Predictions of a model fitted to DFT for real and hypothetical materials (not first-principles results):

Q: What does ML-r²SCAN, quasi-harmonic to first order give for Ti3Pd4PtC3 in P4/mmm?
A: The mean linear thermal expansion at 300 K by r2SCAN is 9 10⁻⁶/K.

Q: What does ML-r²SCAN, quasi-harmonic to first order give for LaVO2 in P63/mmc, #194?
A: The mean linear thermal expansion at 300 K by r2SCAN is 8 10⁻⁶/K.

Q: What does ML-r²SCAN+rVV10 give for Cd4Te3S in P-1?
A: The mean linear thermal expansion at 300 K is 5 ppm/K.

Task: estimate the ML-r²SCAN, quasi-harmonic to first order result for TaNbN in R3m.
Answer: mean linear thermal expansion at 300 K by r2SCAN 5 10⁻⁶/K

Task: estimate the ML-r²SCAN, quasi-harmonic to first order result for GdTaO4 in C2/c.
Answer: mean linear thermal expansion at 300 K by r2SCAN 9 10⁻⁶/K

Task: estimate the ML-r²SCAN, quasi-harmonic to first order result for SrLa2Zn2P2O11 in P1, #1.
Answer: mean linear thermal expansion at 300 K by r2SCAN 10 10⁻⁶/K

Q: What does ML-r²SCAN, quasi-harmonic to first order give for Co5B3N2 in Imm2, #44?
A: The mean linear thermal expansion at 300 K by r2SCAN is 7 10⁻⁶/K.

Q: What does ML-r2SCAN give for Ti5Ga2C3 in R-3m, #166?
A: The mean linear thermal expansion at 300 K is 7 ppm/K.

Q: What does ML-r2SCAN give for Sr2Zn6IrPdPt2 in Cmcm, #63?
A: The mean linear thermal expansion at 300 K is 14 ppm/K.

Q: What does ML-r²SCAN, quasi-harmonic to first order give for NdLu6Bi8 in Cmc21, #36?
A: The mean linear thermal expansion at 300 K by r2SCAN is 12 10⁻⁶/K.

Q: What does ML-r2SCAN give for Al7CoO12 in R-3, #148?
A: The mean linear thermal expansion at 300 K is 6 ppm/K.

Task: estimate the ML-r²SCAN, quasi-harmonic to first order result for LiHf2N3 in Cmcm, #63.
Answer: mean linear thermal expansion at 300 K by r2SCAN 7 10⁻⁶/K

Task: estimate the ML-r²SCAN, quasi-harmonic to first order result for Li2MgCdAl2P4 in I-4, #82.
Answer: mean linear thermal expansion at 300 K by r2SCAN 9 10⁻⁶/K

Task: estimate the ML-r²SCAN, quasi-harmonic to first order result for TaTi5CrC7 in P63/mmc, #194.
Answer: mean linear thermal expansion at 300 K by r2SCAN 6 10⁻⁶/K

Task: estimate the ML-r²SCAN+rVV10, quasi-harmonic to first order result for K6AgBi5 in Pmmn, #59.
Answer: mean linear thermal expansion at 300 K by r2SCAN 28 10⁻⁶/K

Q: What does ML-r²SCAN, quasi-harmonic to first order give for K3RbN12 in R-3, #148?
A: The mean linear thermal expansion at 300 K by r2SCAN is 38 10⁻⁶/K.